Machine-learning estimates for materials that may not exist.

Task: estimate the ML-r2SCAN result for amorphous Co68B14Si13Zr5 alloy (remark: a learned potential made the glass).
Answer: density 7.8 g/cm³

Q: What does ML-r2SCAN+rVV10 give for a-Si0.92Y0.04Ba0.04O0.99N0.633 (remark: a learned potential made the glass)?
A: The density is 2.9 g/cm³.

Task: estimate the ML-r2SCAN+rVV10 result for a-Sb20Te71Si9 (remark: a learned potential made the glass).
Answer: density 5.5 g/cm³

Task: estimate the ML-r2SCAN+rVV10 result for a-Ba35Si34Se31 (remark: a learned potential made the glass).
Answer: density 4.5 g/cm³

Q: What does ML-r2SCAN+rVV10 give for amorphous 43.2HfO2-43.2CaO-8.1Al2O3-5.4SiO2 (mol%) (remark: a learned potential made the glass)?
A: The density is 5.7 g/cm³.

Q: What does ML-r2SCAN give for amorphous Ni36Co35P29 alloy (remark: a learned potential made the glass)?
A: The density is 7.7 g/cm³.

Q: What does ML-r2SCAN+rVV10 give for amorphous W74Bi20Cr6 oxide (remark: a learned potential made the glass)?
A: The density is 6.0 g/cm³.

Task: estimate the ML-r2SCAN+rVV10 result for amorphous Si62Cu38 oxynitride with 27% N (remark: a learned potential made the glass).
Answer: density 3.3 g/cm³